Task: estimate the ML-r2SCAN+rVV10 result for C8H12F6N4O6S2Zn [P-1].
Answer: hole mass 14 m_e

Q: What does ML-r2SCAN+rVV10 give for Cd2Ba5Sb4O2 [C2/m]?
A: The hole mass is 0.4 m_e.

Task: estimate the ML-r2SCAN+rVV10 with HSE06 band edges result for Sn(101)/1L GaS (remark: this method failed a lab check).
Answer: electron barrier 0.6 eV

Task: estimate the ML-r2SCAN+rVV10 result for CoAl(110) on YOF(0001) (rhombohedral oxyfluoride structure) (remark: this method failed a lab check).
Answer: work of separation 0.4 J/m²

Q: What does ML-r²SCAN give for the Sn–Ag antisite pair in Sn3AgGa2Sr3Rb [I4mm] (charge: 0)?
A: The energy to exchange two nearby atoms is 0.6 eV.

Q: What does ML-r2SCAN+rVV10 and PBEsol+U give for CdMgTeS [I4/mmm]?
A: The electronic permittivity is 7.2.

Task: estimate the ML model of an optimally tuned hybrid with spin-orbit coupling result for Cd14Si2Te9Au4S11 [Cmce].
Answer: predicted band gap 1.5 eV

Q: What does ML-r²SCAN give for GaSbZrO6 [P-31c]?
A: The mean electron effective mass is 0.6 electron masses.

Q: What does ML-r2SCAN+rVV10 with HSE06 band edges give for a LuN(100) (Fm-3m)/SiC(111)B (F-43m) stack, lattice match 2?
A: The valence offset (film less substrate) is 0.4 eV.

Task: estimate the ML-HSE06 + SOC result for GaAsSb (Sb fraction 0.625)/In0.625Ga0.375As0.625Sb0.375 on GaSb(001) (remark: this method failed a lab check).
Answer: hole barrier from the first layer into the second 0.2 eV

Q: What does ML-r²SCAN give for Pb4Mg2K4Se7S [Cc]?
A: The electronic permittivity by r2SCAN is 6.3.

Q: What does ML-HSE give for a (0001)-oriented surface of Cr2TiO6F2 [P-3] (from the bulk band edges)?
A: The ionization potential is 9.0 eV.